Estimates from a network trained on simulations for materials that may not exist

[an ML model of a dielectric-dependent hybrid+SOC] SrHfO3/SrSnO3 on SrHf0.5Ti0.5O3(001) (remark: this method failed a lab check): barrier height for electrons going from SrHfO3 to SrSnO3 = -2.3 eV
[an ML model of a dielectric-dependent hybrid+SOC] PbHfO3/LaGaO3 on Na0.5Ag0.5TaO3(001) (remark: this method failed a lab check): barrier height for electrons going from PbHfO3 to LaGaO3 = 1.7 eV
[an ML model of a dielectric-dependent hybrid+SOC] RbNbO3/NaSbO3 heterojunction, strained to SrTiO3 (001) (remark: this method failed a lab check): barrier height for electrons going from RbNbO3 to NaSbO3 = -0.4 eV
[an ML model of a dielectric-dependent hybrid+SOC] β-Ga2O3/β-In0.5Al1.5O3 heterojunction, strained to β-Al1.25In0.25Ga0.5O3 (001) (remark: this method failed a lab check): barrier height for electrons going from β-Ga2O3 to β-Al1.5In0.5O3 = 0.8 eV
[an ML model of a dielectric-dependent hybrid+SOC] β-Al0.25In0.5Ga1.25O3/β-Ga2O3 on β-In2O3(001) (remark: this method failed a lab check): barrier height for electrons going from β-Al0.25In0.5Ga1.25O3 to β-Ga2O3 = -0.1 eV
[an ML model of a dielectric-dependent hybrid+SOC] KTaO3/LaAlO3 heterojunction, strained to SrSn0.75Ti0.25O3 (001) (remark: this method failed a lab check): barrier height for electrons going from KTaO3 to LaAlO3 = 1.7 eV
[an ML model of a dielectric-dependent hybrid+SOC] β-Ga0.5Al1.5O3/β-Al1.25In0.25Ga0.5O3 heterojunction, strained to β-Ga2O3 (010) (remark: this method failed a lab check): barrier height for electrons going from β-Al1.5Ga0.5O3 to β-Al1.25In0.25Ga0.5O3 = -0.7 eV
[an ML model of a dielectric-dependent hybrid+SOC] β-Ga2O3/β-Ga0.5Al1.5O3 heterojunction, strained to β-Al0.75Ga1.25O3 (010) (remark: this method failed a lab check): barrier height for electrons going from β-Ga2O3 to β-Al1.5Ga0.5O3 = 1.5 eV
[an ML model of a dielectric-dependent hybrid+SOC] BaSn0.5Hf0.5O3/Pb0.5Ca0.5HfO3 heterojunction, strained to PbSnO3 (001) (remark: this method failed a lab check): barrier height for electrons going from BaHf0.5Sn0.5O3 to Ca0.5Pb0.5HfO3 = -0.9 eV
[an ML model of a dielectric-dependent hybrid+SOC] β-Al0.75In0.5Ga0.75O3/β-Al1.5In0.25Ga0.25O3 on β-Al0.75Ga1.25O3(010) (remark: this method failed a lab check): barrier height for electrons going from β-Al0.75In0.5Ga0.75O3 to β-Al1.5In0.25Ga0.25O3 = 1.1 eV
[an ML model of a dielectric-dependent hybrid+SOC] KTaO3/LaSc0.75Al0.25O3 heterojunction, strained to BaHf0.25Ti0.75O3 (001) (remark: this method failed a lab check): barrier height for electrons going from KTaO3 to LaAl0.25Sc0.75O3 = 2.6 eV
[an ML model of a dielectric-dependent hybrid+SOC] YInO3/K0.5Ag0.5Ta0.5Sb0.5O3 heterojunction, strained to SrTiO3 (001) (remark: this method failed a lab check): barrier height for electrons going from YInO3 to K0.5Ag0.5Ta0.5Sb0.5O3 = -0.5 eV
[an ML model of a dielectric-dependent hybrid+SOC] β-Ga2O3/β-Al1.25Ga0.75O3 on β-Ga2O3(−201) (remark: this method failed a lab check): barrier height for electrons going from β-Ga2O3 to β-Al1.25Ga0.75O3 = 1.0 eV
[an ML model of a dielectric-dependent hybrid+SOC] La0.5Y0.5InO3/SrSnO3 on K0.5Ag0.5TaO3(001) (remark: this method failed a lab check): barrier height for electrons going from La0.5Y0.5InO3 to SrSnO3 = -1.2 eV
[an ML model of a dielectric-dependent hybrid+SOC] LaSc0.75Y0.25O3/BaSnO3 on LaScO3(001) (remark: this method failed a lab check): barrier height for electrons going from LaSc0.75Y0.25O3 to BaSnO3 = -3.5 eV
[an ML model of a dielectric-dependent hybrid+SOC] BaTiO3/K0.5Ag0.5TaO3 on SrTiO3(001) (remark: this method failed a lab check): barrier height for electrons going from BaTiO3 to K0.5Ag0.5TaO3 = 0.2 eV
[an ML model of a dielectric-dependent hybrid+SOC] La0.5Y0.5Sc0.75Lu0.25O3/LaScO3 on PrScO3(001) (remark: this method failed a lab check): barrier height for electrons going from La0.5Y0.5Sc0.75Lu0.25O3 to LaScO3 = -0.2 eV
[an ML model of a dielectric-dependent hybrid+SOC] PbTi0.25Zr0.75O3/BaSnO3 heterojunction, strained to BaHf0.5Sn0.5O3 (001) (remark: this method failed a lab check): barrier height for electrons going from PbZr0.75Ti0.25O3 to BaSnO3 = -1.5 eV
[an ML model of a dielectric-dependent hybrid+SOC] SrHf0.75Sn0.25O3/Ba0.5Sr0.5TiO3 on K0.5Na0.5TaO3(001) (remark: this method failed a lab check): barrier height for electrons going from SrHf0.75Sn0.25O3 to Ba0.5Sr0.5TiO3 = -2.6 eV
[an ML model of a dielectric-dependent hybrid+SOC] SrTiO3/LaSc0.5Al0.5O3 heterojunction, strained to PbZrO3 (001) (remark: this method failed a lab check): barrier height for electrons going from SrTiO3 to LaAl0.5Sc0.5O3 = 2.4 eV
[an ML model of a dielectric-dependent hybrid+SOC] β-Al0.25In0.25Ga1.5O3/β-Ga1.75In0.25O3 heterojunction, strained to β-Al1.25Ga0.75O3 (001) (remark: this method failed a lab check): barrier height for electrons going from β-Al0.25In0.25Ga1.5O3 to β-In0.25Ga1.75O3 = -0.2 eV
[an ML model of a dielectric-dependent hybrid+SOC] BaZr0.25Ge0.75O3/Ba0.5Sr0.5TiO3 on KTaO3(001) (remark: this method failed a lab check): barrier height for electrons going from BaZr0.25Ge0.75O3 to Ba0.5Sr0.5TiO3 = -0.3 eV
[an ML model of a dielectric-dependent hybrid+SOC] KSb0.75Nb0.25O3/YLu0.75Ga0.25O3 heterojunction, strained to BaHf0.25Ge0.75O3 (001) (remark: this method failed a lab check): barrier height for electrons going from KNb0.25Sb0.75O3 to YGa0.25Lu0.75O3 = 3.8 eV
[an ML model of a dielectric-dependent hybrid+SOC] PbTi0.75Sn0.25O3/KNbO3 heterojunction, strained to CaHfO3 (001) (remark: this method failed a lab check): barrier height for electrons going from PbSn0.25Ti0.75O3 to KNbO3 = -0.4 eV
[an ML model of a dielectric-dependent hybrid+SOC] LaSc0.25Ga0.75O3/CaTi0.5Hf0.5O3 heterojunction, strained to BiAlO3 (001) (remark: this method failed a lab check): barrier height for electrons going from LaGa0.75Sc0.25O3 to CaHf0.5Ti0.5O3 = -1.7 eV
[an ML model of a dielectric-dependent hybrid+SOC] β-In0.5Al0.5GaO3/β-Al1.5In0.25Ga0.25O3 heterojunction, strained to β-Ga2O3 (010) (remark: this method failed a lab check): barrier height for electrons going from β-Al0.5In0.5GaO3 to β-Al1.5In0.25Ga0.25O3 = 1.1 eV
[an ML model of a dielectric-dependent hybrid+SOC] β-Al1.25In0.5Ga0.25O3/β-Ga1.5Al0.5O3 heterojunction, strained to β-Al0.25Ga1.75O3 (010) (remark: this method failed a lab check): barrier height for electrons going from β-Al1.25In0.5Ga0.25O3 to β-Al0.5Ga1.5O3 = 0.1 eV
[an ML model of a dielectric-dependent hybrid+SOC] LaLuO3/SrTiO3 heterojunction, strained to K0.5Na0.5Ta0.25Nb0.75O3 (001) (remark: this method failed a lab check): barrier height for electrons going from LaLuO3 to SrTiO3 = -3.3 eV
[an ML model of a dielectric-dependent hybrid+SOC] β-Ga1.5Al0.5O3/β-AlGa0.5In0.5O3 heterojunction, strained to β-Ga2O3 (−201) (remark: this method failed a lab check): barrier height for electrons going from β-Al0.5Ga1.5O3 to β-AlIn0.5Ga0.5O3 = 0.0 eV
[an ML model of a dielectric-dependent hybrid+SOC] LaGaO3/LaScO3 heterojunction, strained to CaHfO3 (001) (remark: this method failed a lab check): barrier height for electrons going from LaGaO3 to LaScO3 = 0.7 eV
[an ML model of a dielectric-dependent hybrid+SOC] Ca0.5Pb0.5Zr0.5Ge0.5O3/PbTiO3 heterojunction, strained to SrTiO3 (001) (remark: this method failed a lab check): barrier height for electrons going from Ca0.5Pb0.5Zr0.5Ge0.5O3 to PbTiO3 = -2.1 eV
[an ML model of a dielectric-dependent hybrid+SOC] β-Al0.5In0.25Ga1.25O3/β-Ga0.75Al1.25O3 heterojunction, strained to β-Al0.75Ga1.25O3 (001) (remark: this method failed a lab check): barrier height for electrons going from β-Al0.5In0.25Ga1.25O3 to β-Al1.25Ga0.75O3 = 1.0 eV